Estimated by a model fitted to DFT

At the estimated r²SCAN+rVV10 level, tetragonal SrCu2O2(100)/orthorhombic PdF4(010) shows a work of separation of 3.4 J/m².
At the estimated r²SCAN+rVV10 level, cubic LaH2(110)/orthorhombic Pt2Ge3(201) shows a work of separation of 1.83 J/m².
At the estimated r²SCAN+rVV10 level, hexagonal WSe2(0001)/trigonal BaMg2As2(0001) shows a work of separation of 0.41 J/m².
At the estimated r²SCAN+rVV10 level, orthorhombic SrRuO3(010)/cubic ThTe(100) shows a work of separation of 6.38 J/m².
At the estimated r²SCAN+rVV10 level, hexagonal WC(10-10)/trigonal MgAl2C2(0001) (remark: this method failed a lab check: work of separation) shows a work of separation of 2.16 J/m².
At the estimated r²SCAN+rVV10 level, hexagonal NbN(10-10)/orthorhombic PtSi(011) shows a work of separation of 1.64 J/m².
At the estimated r²SCAN+rVV10 level, R-3m SmSI(0001) on I4/mmm La2O2Te(103) shows a work of separation of 0.37 J/m².
According to estimated r²SCAN+rVV10, cubic Cs2GeF6(110)/orthorhombic In4Te3(010) has a work of separation of 0.19 J/m².